# Machine-learning estimates for materials that may not exist (not first-principles results)

MgScAlO4 (P2/m), (10-1) surface; ML-r²SCAN; ionisation energy 6.02 eV
monoclinic Tb₃Si₂O₆Br₅ (#12); ML-r²SCAN; modulus of rigidity 20.3 GPa
Pt₃W/amorphous ZrO₂ interface; ML-r²SCAN (remark: a learned potential made the glass; this method failed a lab check); gate electrode EWF 4.72 eV
trigonal Pt₄Cu₃Zr₂ (101̄1) surface (#143); ML-r²SCAN; electron work function 4.34 eV
CaMoO3 (C2/c), Mo and Ca on each other's sites, charge: 0; ML-r²SCAN; defect formation energy E_form of a closely spaced antisite pair 2.31 eV
Hg0.3125Zn0.6875S/GaAs0.8125Sb0.1875 on GaAs(001); ML-HSE06 + SOC (remark: this method failed a lab check); valence band lineup (Hg₀.₃₁₂₅Zn₀.₆₈₇₅S measured from GaAs₀.₈₁₂₅Sb₀.₁₈₇₅) -1.36 eV
rhombohedral Sn₄Mo₂S₃O₉ (011̄5) surface (#166), from the bulk band edges; ML-HSE; ionisation energy 5.85 eV
hexagonal AcO(NO₃) (#190); ML-r²SCAN; predicted band-gap energy 2.05 eV
1T-TaSe₂ contact to 1L-WSi₂N₄; ML-r²SCAN+rVV10; unrelaxed separation energy per unit area 0.31 J/m2
rhombohedral Ti₅Ge₂N₈ (#166); ML-GGA-PBEsol; modulus of rigidity 84 GPa
monoclinic Cu₂CdGeTe₃S (#8), Mg atom occupying a Cu lattice site (MgCu); ML-r²SCAN+rVV10 with HSE06 band edges (remark: further charges may be stable); trap level Et − Ev (+1/0) 0.74 eV
tetragonal Ta₃RhPt₂ (#123); ML-r²SCAN; bare plasma frequency ωpl 6.22 eV
orthorhombic MgV₃O₇ (110) surface (#62), from the bulk band edges; ML-r²SCAN+U; ionisation energy 6.21 eV
Fm-3m NdSe(100) on Pm-3m KMgF3(110); ML-r²SCAN+rVV10 with HSE06 band edges (remark: this method failed a lab check; 4f levels left out); barrier height ΦBn 1.67 eV
InGa₃N₄(010) (Cm) [wurtzite (11-20)] contacted by Hf(101̄0) (P6₃/mmc); ML-r²SCAN+rVV10 with HSE06 band edges (remark: this method failed a lab check); barrier height ΦBn 0.21 eV
ZrPb3 (Pm-3m); ML-r²SCAN; bare plasma frequency ωpl 6.04 eV
orthorhombic BaP₂O₆ (#55), interstitial Ba (Baᵢ), at the allowed chemical potentials that minimize its formation energy; ML-r²SCAN with HSE06 band edges (remark: further charges may be stable); midgap formation energy 5.40 eV
PbHfO3/NaSbO3 on PrLuO3(001); an ML model of a dielectric-dependent hybrid + SOC (remark: this method failed a lab check); valence band lineup (PbHfO₃ measured from NaSbO₃) 1.11 eV
hexagonal Li₃Ta₇O₁₉ (#176); ML-r²SCAN; electronic contribution to the dielectric constant 4.87
Hf(0001) contact to 1L-MoSe₂; ML-r²SCAN+rVV10 with HSE06 band edges (remark: this method failed a lab check); barrier height ΦBn 0.76 eV
zincblende AlN, N-site vacancy (VN); ML-DD-RSH-CAM (remark: further charges may be stable); trap level Et − Ev (0/-1) 5.26 eV
amorphous Si12Ga9As9Se70; ML-r²SCAN+D3 (remark: a learned potential made the glass); energy of formation (E_form) -0.25 eV per atom
amorphous SiO₂/HfO₂ interface modified by an oxide layer of 75 at.% Ti and 25 at.% Zr on a cation basis; ML-r²SCAN (remark: a learned potential made the glass; this method failed a lab check; the HfO2 is largely crystalline); ΔVth -0.066 V
tetragonal Hf₄Ru₅Al (001) surface (#123); ML-r²SCAN; surface energy γ 2.64 J/m2